Estimates, from a fitted model

Columns: ML-estimated modulus of rigidity [GPa]; ML-estimated hardness [GPa]; ML-estimated energy of formation [eV per atom]; ML-estimated bulk modulus B [GPa]; ML-estimated volume per atom [Å³]
Mg₂Si₀.₇₉Sn₀.₂Sb₀.₀₀₈O₀.₀₀₂: 44.4, 4.8, -0.24, 52, 22
intermetallic W₂Y: 66, 7.4, 0.04, 170, 19.9
Ag2Zn11: 33.8, 1.9, -0.07, 80, 15.3
Mn2S7: 26.9, 3.4, -0.53, 46, 20
nickel magnesium manganese telluride Ni₀.₈₉₇Mg₀.₀₇₈Mn₁.₀₅Te₀.₉₇₅: 32.3, 3.0, -0.40, 69, 18.7
RbSi₂ClO₇: 19.6, 3.3, -1.79, 32, 15.3
Cr0.94V0.06: 116, 7.5, 0.06, 180, 12.0
intermetallic Mn₂GaAu: 36.5, 3.0, -0.21, 110, 15.2